Q: What does ML-r2SCAN give for Ba9BiV5O24 (No. 8) (remark: without LO-TO splitting)?
A: The maximum zone-center phonon frequency (no LO-TO splitting) is 895 cm^-1.

Task: estimate the ML-r2SCANh result for AgScTe2 (No. 166) (remark: without LO-TO splitting).
Answer: maximum zone-center phonon frequency (no LO-TO splitting) 228 cm^-1

Q: What does ML-r2SCAN+rVV10 give for AgIn3As2O2 (C2) (remark: without LO-TO splitting)?
A: The maximum zone-center phonon frequency (no LO-TO splitting) is 490 cm^-1.

Q: What does ML-r2SCAN+U give for Mg3ZnO4 (No. 65) (remark: without LO-TO splitting)?
A: The maximum zone-center phonon frequency (no LO-TO splitting) is 587 cm^-1.